Estimated by a model fitted to DFT

When Li(110) on Ta2Si(101) (CuAl2 structure) is calculated with ML-predicted r²SCAN+rVV10 (remark: this method has passed no lab check, and failed one on pairs that react), the W_sep is 2 J/m2.
We ran ML-predicted r²SCAN+rVV10 on P6/mmm NdGa2(10-12) on Pm-3m YAg(110) and found that its W_sep is 2.06 J/m2.